Estimates for ideal, clean interfaces

| formula | theory | remark | work of separation [J/m²] |
|---|---|---|---|
| Im-3m Fe(110) on Pm-3m KHgF3(100) | ML-estimated r2SCAN+rVV10 | this method failed a lab check: work of separation | 2.49 |
| tetragonal manganese aluminum (001)/β-Ta2N(11-2-1) | ML-estimated r2SCAN+rVV10 | - | 4.17 |